These calculated values have been blurred a little, so none is exact

compound & space group & case & functional & pair binding energy (> 0 is attractive) for (B$_{Si}$–N$_{O}$)$^{•••}$ from B$_{Si}$′ + N$_{O}^{••••}$ [eV] \\
\hline
HfSiO4 & I41/amd & B on Si's site next to N on O's site & approximate HSE06 hybrid DFT & 4.65 \\